These calculated values have been blurred a little, so none is exact.

Entry for C in place of N at the interface of AlN on GaN(0001) (2.85×10¹⁴ per cm²): approximate r2SCAN bulk-to-interface segregation energy ΔE_seg (AlN bulk reference) = -1.21 eV.
In the approximate r2SCAN description of Be substituting for Ge or Si at the Ge/Si(110) heterointerface (1.59×10¹⁴ per cm²), the segregation energy from bulk Si is about -1.19 eV.
In the approximate r2SCAN description of Bi_As or Bi_P at the In₀.₅Ga₀.₅P/GaAs(001) interface (1.56×10¹⁴ per cm²), the bulk-to-interface segregation energy ΔE_seg (In₀.₅Ga₀.₅P bulk reference) is about -0.2 eV.
What does approximate r2SCAN give for the bulk-to-interface segregation energy ΔE_seg (Si₀.₅Ge₀.₅ bulk reference) of Zn_Ge or Zn_Si at the Si₀.₅Ge₀.₅/Si(111) interface (0.65×10¹⁴ per cm²) (remark: the alloy is an ordered stand-in)? 0.1 eV.
